# A fitted model's guesses for real and hypothetical materials

Within ML-r2SCAN, Sr₅Ga₃ in #140 is found to have a crystallographic density Dx of 3.80 g/cm^3. Cu₄HfTe₄ in #121 (at 300 K) was studied in ML-r2SCAN+rVV10, where its heat-capacity-weighted mean anharmonic linewidth relative to frequency (%) equals 2.21. Within ML-r2SCAN with HSE06 band edges, RhSb on a GaN(000-1) substrate (remark: this method failed a lab check) is found to have a p-type barrier height of 1.52 eV. Within ML-r2SCAN, BaHf₂In₅ in #71 is found to have a C11 of 97 GPa.